Values estimated by a neural network for materials that may not exist

Calculations on Gd4Sb8AtI3O16 (space group P4/mmm) with ML-hybrid DFT (HSE06) yield an estimated min. direct gap (incl. SOC) of 1.70 eV.